Machine-learned estimates follow: all values approximate what the named method would give, and none is a calculation or measurement. Some random noise has been added.

Result for an overlayer of copper(111) on corundum-type indium oxide (0001) with 6.4 atoms of chlorine per square nanometre at the buried interface (remark: this method failed a lab check: a work of adhesion's change between two substrates), surrogate r2SCAN+rVV10 level, relaxed interfacial work of separation: 0.69 J m⁻².
For reference, the surrogate r²SCAN relaxed separation work for niobium carbide (001) coated with molybdenum(110), with a sheet density of 7.0e14 fluorine atoms per cm² at the boundary (remark: not checked against measurements) is about 0.5 J m⁻².
Surrogate r²SCAN puts the relaxed adhesion energy (work per area to split the interface, minimized over which surface keeps the impurity) for an overlayer of osmium(0001) on ruthenium monosilicide (110) with 9.6 atoms of sulfur per square nanometre at the buried interface (remark: not checked against measurements) at about 0.4 J m⁻².
The separation energy per unit area (after relaxation, impurity kept on the side that minimizes the energy) for the antimony(0001)/Zr-terminated zirconium diboride (0001) stack with boron impurities at 9.6e14 cm⁻² between the layers (remark: not checked against measurements), according to surrogate r²SCAN, is 1.40 J m⁻².
